Wherever a method is named below, the value is a machine-learned estimate of what it would give, not a calculation or measurement. Some random noise has been added.

Result for silicon containing substitutional Li and the Cu_Si substitutional defect as nearest neighbours, surrogate HSE06 level, neutral complex binding energy: about 1.74 eV.
The short answer is that the surrogate HSE06 defect-pair binding energy (all species neutral, positive for attraction) for the Co_Si substitutional defect with the Al_i defect as its nearest neighbour in SiGe (F-43m) is 2.7 eV.
Result for the nearest-neighbour pair of P on a host lattice site and Y at a site normally held by Si in silicon, surrogate HSE06 level, binding energy (drop in energy from two distant neutral defects to one neutral pair): about 2.1 eV.
For the pairing energy (isolated neutral defects minus neutral pair, positive if bound) for SiGe (F-43m) with one Cu atom in an interstitial position sitting right next to an extra Cr atom between lattice sites, the surrogate HSE06 value is 0.76 eV.
Density functional theory with surrogate HSE06 puts the interstitial-to-cluster binding energy for an interstitial S atom attached to a cluster of four Ge substituted next to a vacancy in Si (Fd-3m) (remark: all defects neutral) at 4.42 eV.
If surrogate HSE06 is used for the defect in Ge made by adding the Mn interstitial to a vacancy with one B on neighbouring lattice sites, the resulting trapping energy (energy released when the neutral cluster binds one more neutral interstitial) is about 4.5 eV.
We report the surrogate HSE06 trapping energy (energy released when the neutral cluster binds one more neutral interstitial) for the vacancy-dopant cluster Al3V in Ge (Fd-3m) after capturing interstitial Zr as 2.13 eV.
Modelling the nearest-neighbour configuration of one Na atom in an interstitial position and interstitial Cl in silicon (remark: all defects neutral) with surrogate HSE06, one finds that the defect-pair binding energy is about 1.1 eV.
For the interstitial trapping energy (energy before capture minus energy after, neutral charge states throughout) for the defect in germanium made by adding a single Ru interstitial to a cluster of one Si substituted next to a vacancy, the surrogate HSE06 value is 4.3 eV.
The surrogate HSE06 prediction for the defect-defect binding energy of Cd on the Ge sublattice and vanadium occupying one Ge site in adjacent positions in the germanium lattice (remark: all defects neutral) is 0.4 eV.
Density functional theory with surrogate HSE06 puts the capture energy (drop in energy on adding one neutral interstitial to the neutral cluster) for the complex formed when an extra S atom between lattice sites joins a complex of one vacancy and four Si on adjoining lattice sites in Ge (Fd-3m) at 3.6 eV.
For the defect binding energy (pair and separate parts all uncharged, positive means bound) of a defect pair in SiGe (F-43m) with the Au_i defect next to one Cu atom in an interstitial position, surrogate HSE06 yields 0.9 eV.
The trapping energy (energy released when the neutral cluster binds one more neutral interstitial) for one Cr atom in an interstitial position bound to the vacancy-centred BeV cluster in silicon, according to surrogate HSE06, is 2.6 eV.
This section concerns the first-neighbour pair formed by the Mo interstitial and a substitutional Be atom in Ge, whose pair binding energy (energy of the isolated neutral defects minus that of the neutral pair) in surrogate HSE06 is 1.7 eV.
